Estimates for ideal, clean interfaces

estimated r2SCAN+rVV10 run on I222 Ag2BaSnSe4(010) on R-3m RbDyS2(0001) finished: ideal work of separation (W_sep) = 0.31 J/m2
estimated r2SCAN+rVV10 run on Cmcm VB(010) on Cmce LaOS(201) (remark: this method failed a lab check: work of separation) finished: ideal work of separation (W_sep) = 2.36 J/m2